Neural-network predictions for real and hypothetical materials (not simulated directly).

Calculations on Ni2Si(101) with an In(101) overlayer with ML-r2SCAN+rVV10 (remark: this method failed a lab check) yield a work of separation of 2.21 J/m².

With ML-r2SCAN+rVV10 with HSE06 band edges, we obtain for tetragonal PrSF(001) on cubic GaAs(110) (remark: 4f levels left out) a valence offset (film less substrate) of -2.07 eV.